| crystal | space group | method | r2SCAN gap with SOC [eV] |
|---|---|---|---|
| Al4BaGe3Sb4 | Pbca, #61 | ML-r2SCAN + spin-orbit coupling | 0.5 |
| Hf2InO8Ta | I-42m, #121 | ML-r2SCAN + spin-orbit coupling | 4.2 |
| Ag4Ba4LaTe12Y3 | Pnma, #62 | ML-r2SCAN + spin-orbit coupling | 1.0 |
| Ag2Be3Cu4P14 | I-4, #82 | ML-r2SCAN + spin-orbit coupling | 1.2 |
| H10N2O10 | P2_1, #4 | ML-r2SCAN + spin-orbit coupling | 4.0 |
| As2Ga6HfO16 | C2, #5 | ML-r2SCAN + spin-orbit coupling | 3.5 |
| FrGaAg3Br4Cl3 | P3m1 | ML-r2SCAN + spin-orbit coupling | 1.6 |
| O6RbSbSe | P312, #149 | ML-r2SCAN + spin-orbit coupling | 3.1 |
| C4H9FeN2O2S | C2/m, #12 | ML-r2SCAN + spin-orbit coupling | 1.8 |
| Pb2S3Sr | Immm, #71 | ML-r2SCAN + spin-orbit coupling | 1.2 |
| Ba3CdO8Si2 | P-3m1, #164 | ML-r2SCAN + spin-orbit coupling | 4.5 |
| molybdenum trisulfide | R-3c, #167 | ML-r2SCAN + spin-orbit coupling | 0.3 |